Machine-learning estimates, not calculations

ferroelectric orthorhombic HfO2, N-K pair (NO–KHf) / ML-HSE06 / binding energy (positive if they attract) (Fermi level at the conduction band's bottom): -0.87 eV
baddeleyite (ZrO2), Sn-N pair (SnZr–NO) / surrogate HSE06 (remark: shallow levels aren't counted) / transition level above valence band (+5/+4): 0.9 eV
hexagonal BN, Sn-Ga pair (SnB–GaB) / surrogate HSE06 (remark: shallow levels aren't counted) / transition level above valence band (+1/-1): 3.35 eV
alpha-Al2O3 (space group R-3c), Cu-Sc pair (Cu_i–Sc_Al) / surrogate HSE06 (remark: shallow levels aren't counted) / transition level above valence band (+2/+1): 2.71 eV
HfZrO4 (space group Pc), As on O's site next to a vacancy of O, an ordered alloy / ML-estimated HSE06 / binding energy (positive if they attract) (As_O(+1) + v_O(+2) → As_O–v_O(+3)): 1.07 eV
wurtzite ZnO (space group P63mc), In on Zn's site next to interstitial Mn / estimated HSE06 / binding energy (positive if they attract) (Fermi level at mid-gap): -0.85 eV
zinc-blende GaAs (space group F-43m), Ga on As's site next to Y on Ga's site / ML-HSE06 (remark: shallow levels aren't counted) / transition level above valence band (-1/-2): 0.9 eV
2H-MoS2, Re-As pair (ReMo–AsS) / ML-estimated HSE06 / binding energy (positive if they attract) (between neutral defects): 1.37 eV
SiC (space group F-43m), v_C-mediated Ta_C diffusion, 3C, charge state +4 / estimated r2SCAN / migration barrier: 5.82 eV
alpha-quartz SiO2 (space group P3221), Sb-Ge pair (SbSi–GeSi) / ML-HSE06 / binding energy (positive if they attract) (between neutral defects): 0.09 eV
C (space group Fd-3m), I-As pair (IC–AsC) / ML-HSE06 (remark: shallow levels aren't counted) / transition level above valence band (+2/+1): 2.14 eV
cubic Y2O3 (space group Ia-3), F-P pair (F_i–P_Y) / estimated HSE06 (remark: shallow levels aren't counted) / transition level above valence band (-1/-3): 5.02 eV